Estimated by a model fitted to DFT

When P6$_{3}$mc InN(11$\bar{2}$0) with a Fm$\bar{3}$m ThSe(100) overlayer is calculated with ML-predicted r2SCAN+rVV10 (remark: this method failed a lab check: work of separation), the work of separation is 2.57 J/m².
When P4/nmm Ta2Se(001) on Pm-3m HoRh(100) is calculated with ML-predicted r2SCAN+rVV10, the work of separation is 1.96 J/m².